# Machine-learning estimates for real and hypothetical materials (not simulated directly)

[ML-r2SCAN+rVV10] La5ZrInS9 (P-31m): bulk modulus B = 39.4 GPa
[ML-r²SCAN] orthorhombic NiSc3Sb4 (Immm, no. 71), Ni–Sc exchange defect, charge: 0: energy required to interchange two atoms on nearby lattice sites = 2.15 eV
[ML-r2SCAN+rVV10] rutile IrO2(100)/trigonal Se(10-10) interface (remark: this method failed a lab check): ideal work of separation = 1.12 J m⁻²
[ML-r²SCAN] a-Al2O3-La2O3-Ta2O5-SiO2 (26.9 mol% La2O3, 18.5 mol% Ta2O5 and 14.8 mol% SiO2, balance Al2O3) (remark: a learned potential made the glass): form. energy = -3.30 eV/atom
[ML-r²SCAN] tetragonal PdCo2Ti3 (P4/mmm, no. 123): bulk modulus B = 160 GPa
[ML-r²SCAN] a-Ga2O3-MgO-TiO2 (25.2 mol% MgO and 17.3 mol% TiO2, balance Ga2O3) (remark: a learned potential made the glass): form. energy = -2.44 eV/atom
[ML-r²SCAN] Th3Cr7NiSe2N (Pm): bulk modulus B = 89 GPa
[ML-PBEsol+U] monoclinic NbK2O6 (C2/m, no. 12): high-frequency dielectric constant ε∞ = 3.12
[ML-r²SCAN] rhombohedral TcLa6O12 (R-3, no. 148), neutral oxygen vacancy, O-rich: formation energy = 2.94 eV
[ML-r²SCAN] orthorhombic W3Y3Na6N11 (Imm2, no. 44): shear modulus = 39.5 GPa
[ML-r2SCAN+rVV10] trigonal InZnRbCl6 (P312, no. 149): hole effective mass mp* = 10.2 m_0
[ML-r2SCAN+rVV10] tetragonal Cd4Sb3Te (I-42m, no. 121): shear modulus = 7.7 GPa